Estimated by a model fitted to DFT

V(110)/Ga-terminated Ti2GaC(0001) interface; estimated r²SCAN+rVV10 (remark: this method has passed no lab check, and failed one on pairs that react); work of separation W_sep: 4 J/m²
Fd-3m NdPt2(110) on P21/c La2Si2O7(011); estimated r²SCAN+rVV10 (remark: this method failed a lab check: work of separation); work of separation W_sep: 1.6 J/m²